Compound  Symmetry  Functional  Remark  Result
Ti$_2$GeO$_2$  Cmcm, orthorhombic  ML-r2SCAN+rVV10  -  shear modulus 67 GPa
Np$_2$Tc$_3$Ge$_4$  P2$_1$/c, monoclinic  ML-DFT (r2SCAN)  -  energy of formation -0.46 eV per atom
Rb$_2$Ag$_3$Cl$_8$  P4/mmm, tetragonal  ML-hybrid DFT (HSE06)  -  estimated band gap 0.00 eV
Td-MoTe$_2$/1L-TiS$_3$ junction  -  ML-r2SCAN+rVV10 with HSE06 band edges  this method failed a lab check  electron barrier 0.35 eV